{"compound": "Li9Ni3O22F2", "space_group": "Amm2, No. 38", "method": "ML-DFT (r2SCAN)", "largest atomic moment [μB]": 0.68}